Properties predicted by machine learning for possibly hypothetical materials:

Task: estimate the ML-r2SCAN meta-GGA result for a-Co80Nb14Zr6 (remark: a learned potential made the glass).
Answer: mass density 8.74 g/cm3

Q: What does ML-r²SCAN+rVV10 give for non-crystalline ZrO2-Al2O3 (molar ratio 78.8:21.2) (remark: a learned potential made the glass)?
A: The mass density is 4.85 g/cm3.

Q: What does ML-r²SCAN+rVV10 give for non-crystalline Te57Si25Ga15In3 (remark: a learned potential made the glass)?
A: The mass density is 4.64 g/cm3.

Q: What does ML-r²SCAN+rVV10 give for non-crystalline Ta2O5-SiO2-SrO (molar ratio 48.1:41.5:10.4) (remark: a learned potential made the glass)?
A: The mass density is 5.95 g/cm3.

Q: What does ML-r²SCAN+rVV10 give for non-crystalline P2O5-B2O3-HfO2 (molar ratio 59.1:22.7:18.2) (remark: a learned potential made the glass)?
A: The mass density is 2.91 g/cm3.

Task: estimate the ML-r²SCAN+rVV10 result for amorphous S58Al23Ti19 oxide (remark: a learned potential made the glass).
Answer: mass density 2.94 g/cm3

Q: What does ML-r2SCAN meta-GGA give for amorphous Fe34Co55B11 (remark: a learned potential made the glass)?
A: The mass density is 8.15 g/cm3.

Q: What does ML-r²SCAN+rVV10 give for non-crystalline Se81Sb19 (remark: a learned potential made the glass)?
A: The mass density is 4.74 g/cm3.

Task: estimate the ML-r²SCAN+rVV10 result for non-crystalline HfO2-La2O3-Al2O3-MgO (molar ratio 83.8:7.8:3.9:4.5) (remark: a learned potential made the glass).
Answer: mass density 8.46 g/cm3

Task: estimate the ML-r²SCAN+rVV10 result for non-crystalline Si0.93Al0.07O0.18N1.19 (remark: a learned potential made the glass).
Answer: mass density 3.00 g/cm3

Task: estimate the ML-r²SCAN+rVV10 result for a-Si32.8K3.2O57.6N6.4 (remark: a learned potential made the glass).
Answer: mass density 2.33 g/cm3

Q: What does ML-r²SCAN+rVV10 give for non-crystalline Ti0.73Mg0.13Si0.14O0.82N0.7 (remark: a learned potential made the glass)?
A: The mass density is 3.84 g/cm3.

Q: What does ML-r²SCAN+rVV10 give for non-crystalline Si0.75Al0.16Zr0.09O0.61N0.87 (remark: a learned potential made the glass)?
A: The mass density is 3.16 g/cm3.

Task: estimate the ML-r²SCAN+rVV10 result for non-crystalline Te41S33Ge26 (remark: a learned potential made the glass).
Answer: mass density 4.30 g/cm3

Q: What does ML-r²SCAN+rVV10 give for non-crystalline TiO2-La2O3-ZrO2 (molar ratio 91.5:6.4:2.1) (remark: a learned potential made the glass)?
A: The mass density is 4.35 g/cm3.

Task: estimate the ML-r²SCAN+rVV10 result for amorphous Ta43As9Sn10Te38 (remark: a learned potential made the glass).
Answer: mass density 9.53 g/cm3

Task: estimate the ML-r²SCAN+rVV10 result for non-crystalline S77Te23 (remark: a learned potential made the glass).
Answer: mass density 3.13 g/cm3

Q: What does ML-r²SCAN+rVV10 give for non-crystalline In2O3-SnO2-HfO2 (molar ratio 63.9:29.5:6.6) (remark: a learned potential made the glass)?
A: The mass density is 6.96 g/cm3.

Q: What does ML-r²SCAN+rVV10 give for amorphous W43La27P16Lu14 oxide (remark: a learned potential made the glass)?
A: The mass density is 5.96 g/cm3.

Task: estimate the ML-r²SCAN+rVV10 result for non-crystalline Te84W8Sb8 (remark: a learned potential made the glass).
Answer: mass density 5.89 g/cm3

Q: What does ML-r²SCAN+rVV10 give for non-crystalline Se38Te33As16Ga13 (remark: a learned potential made the glass)?
A: The mass density is 5.02 g/cm3.

Task: estimate the ML-r²SCAN+rVV10 result for non-crystalline SiO2-In2O3-Na2O-TiO2 (molar ratio 62.1:17.4:6.8:13.7) (remark: a learned potential made the glass).
Answer: mass density 3.68 g/cm3

Task: estimate the ML-r²SCAN+rVV10 result for non-crystalline Se49Sb26Te25 (remark: a learned potential made the glass).
Answer: mass density 5.34 g/cm3

Task: estimate the ML-r²SCAN+rVV10 result for amorphous La48Ti18Te17Zr17 oxide (remark: a learned potential made the glass).
Answer: mass density 5.62 g/cm3

Q: What does ML-r²SCAN+rVV10 give for amorphous Zr70Ca23Zn7 oxide (remark: a learned potential made the glass)?
A: The mass density is 4.93 g/cm3.

Q: What does ML-r²SCAN+rVV10 give for non-crystalline SnO2-ZrO2-ZnO (molar ratio 75:20:5) (remark: a learned potential made the glass)?
A: The mass density is 6.30 g/cm3.

Q: What does ML-r2SCAN meta-GGA give for a-Mg49Zr31W20 (remark: a learned potential made the glass)?
A: The mass density is 5.94 g/cm3.

Q: What does ML-r²SCAN+rVV10 give for amorphous Ti57Bi43 oxide (remark: a learned potential made the glass)?
A: The mass density is 6.40 g/cm3.

Q: What does ML-r2SCAN meta-GGA give for a-Co88Hf7Ni5 (remark: a learned potential made the glass)?
A: The mass density is 9.67 g/cm3.

Q: What does ML-r²SCAN+rVV10 give for non-crystalline Ta2O5-HfO2-ZrO2 (molar ratio 36.1:39.5:24.5) (remark: a learned potential made the glass)?
A: The mass density is 7.84 g/cm3.

Task: estimate the ML-r²SCAN+rVV10 result for amorphous S49Zn23Ba16In12 oxide (remark: a learned potential made the glass).
Answer: mass density 4.12 g/cm3

Q: What does ML-r2SCAN meta-GGA give for a-W79Ti11Ta10 (remark: a learned potential made the glass)?
A: The mass density is 16.36 g/cm3.